Within ML-DFT (r2SCAN), the Y-Ni-In compound Y2Ni2In (Immm, no. 71) is found to have a best-axis ρλ of 11 ×10⁻¹⁶ Ω m².
Within ML-DFT (r2SCAN), Ca2YMg6 (P6/mmm) is found to have a best-axis ρλ of 11 ×10⁻¹⁶ Ω m².